Estimates from a network trained on simulations for known or invented materials:

We ran ML-HSE06 on a substitutional silicon impurity at the boron site (SiB) in BAs in #216 (remark: further charges may be stable) and found that its trap level Et − Ev (0/1-) is 1.9 eV. When Mg on Ca's site in CaB4O7 in Pmn21 is calculated with ML-r²SCAN with HSE06 band edges (remark: further charges may be stable), the trap level Et − Ev (0/1-) is 7.0 eV. When a phosphorus vacancy (VP) in AlBa5As2P3 in #64 is calculated with ML-r²SCAN+rVV10 with HSE06 band edges (remark: further charges may be stable), the trap level Et − Ev (0/1-) is 1.0 eV. When a substitutional antimony impurity at the gallium site (SbGa) in Ga2O3 in #167 is calculated with ML-r²SCAN with HSE06 band edges (remark: further charges may be stable), the trap level Et − Ev (0/1-) is 4.7 eV. When a substitutional fluorine impurity at the oxygen site (FO) in CaMgC2O6 in #148 is calculated with ML-r²SCAN with HSE06 band edges (remark: further charges may be stable), the trap level Et − Ev (0/1-) is 4.3 eV. We ran ML-r²SCAN+rVV10 with HSE06 band edges on a substitutional nitrogen impurity at the tellurium site (NTe) in ZnAg2SiTe4 in #82 (remark: further charges may be stable) and found that its trap level Et − Ev (0/1-) is 0.0 eV. We ran ML-HSE06 on a substitutional oxygen impurity at the fluorine site (OF) in CuBaSF in #129 (remark: further charges may be stable) and found that its trap level Et − Ev (0/1-) is 0.1 eV. When S vacancy in Mg27Te23S4 in F-43m is calculated with ML-DD-RSH-CAM (remark: further charges may be stable), the trap level Et − Ev (0/1-) is 3.2 eV.